Estimates from a network trained on simulations for known or invented materials:

Calculations on CoGa₂Al intermetallic in Cmm2 with ML-r2SCAN yield an interband part of Im ε(ω) at a photon energy of 3 eV of 27.3.
With ML-r2SCAN, we obtain for Zr₁₀MnAl₃ intermetallic in P6₃/mmc an interband part of Im ε(ω) at a photon energy of 3 eV of 15.4.
With ML-r2SCAN, we obtain for Sr3Ag11 in P-42c an interband part of Im ε(ω) at a photon energy of 3 eV of 2.96.
Calculations on Tb3YPt4Rh8C4 in P4/mmm with ML-r2SCAN yield an interband part of Im ε(ω) at a photon energy of 3 eV of 14.1.
Calculations on CsRb₃Zr₈S₉O₃ in Pm with ML-r2SCAN yield an interband part of Im ε(ω) at a photon energy of 3 eV of 3.77.
Calculations on Hf2AsAu in P4/mmm with ML-r2SCAN yield an interband part of Im ε(ω) at a photon energy of 3 eV of 11.8.
With ML-r2SCAN, we obtain for YNi₄Al₈ intermetallic in Pm an interband part of Im ε(ω) at a photon energy of 3 eV of 18.1.
Calculations on SiMg2Ir2 in Cmmm with ML-r2SCAN yield an interband part of Im ε(ω) at a photon energy of 3 eV of 10.6.
Calculations on strontium zinc germanide (SrZnGe) in P6̄m2 with ML-r2SCAN yield an interband part of Im ε(ω) at a photon energy of 3 eV of 9.1.
With ML-r2SCAN, we obtain for Ca6PtSi2 in P-62m an interband part of Im ε(ω) at a photon energy of 3 eV of 7.72.
With ML-r2SCAN, we obtain for Ti₂RhPdAl₂ intermetallic in P6̄m2 an interband part of Im ε(ω) at a photon energy of 3 eV of 11.8.
With ML-r2SCAN, we obtain for gold iridium sulfide (AuIr₂S₄) in Fd3̄m an interband part of Im ε(ω) at a photon energy of 3 eV of 11.7.